Estimates for ideal, clean interfaces

## SrSn(001) on top of Cr₃C₂(001)
estimated r2SCAN+rVV10 results
work of separation: 1.89 J/m²